Estimated by a model fitted to DFT

- zinc-blende SiGe [F-43m], O on Si's site next to Pd on Si's site, an ordered alloy: estimated DFT-HSE06 binding energy (positive if they attract) (O_Si(0) + Pd_Si(-1) → O_Si–Pd_Si(-1)) 0.62 eV
- wurtzite AlN [P63mc], La on Al's site next to W on Al's site: surrogate DFT-HSE06 binding energy (positive if they attract) (La_Al(0) + W_Al(-2) → La_Al–W_Al(-2)) 0.56 eV
- monoclinic Ga2O3, defect pair of a Mg substitutional on Ga and a Ba substitutional on Ga: surrogate DFT-HSE06 (remark: shallow levels aren't counted) transition level above valence band (-1/-2) 1.86 eV
- hafnon (HfSiO4), defect pair of a Sr substitutional on Si and a Fe substitutional on Hf: ML-predicted DFT-HSE06 binding energy (positive if they attract) (Fe_Hf(-1) + Sr_Si(0) → Fe_Hf–Sr_Si(-1)) 1.35 eV
- monoclinic HfO2 [P21/c], Nb on Hf's site next to interstitial Ni: ML-predicted DFT-HSE06 binding energy (positive if they attract) (Nb_Hf(+1) + Ni_i(0) → Nb_Hf–Ni_i(+1)) 0.35 eV
- diamond cubic Si, defect pair of interstitial Cl and interstitial C: ML-DFT-HSE06 binding energy (positive if they attract) (C_i(-1) + Cl_i(+1) → C_i–Cl_i(0)) 2.15 eV
- c-In2O3, defect pair of interstitial Li and a Ba substitutional on In: estimated DFT-HSE06 (remark: shallow levels aren't counted) transition level below conduction band (+1/0) 2.08 eV
- periclase (MgO), defect pair of an O vacancy and a Ge substitutional on Mg: surrogate DFT-HSE06 binding energy (positive if they attract) (Ge_Mg(+2) + v_O(0) → Ge_Mg–v_O(+2)) 1.37 eV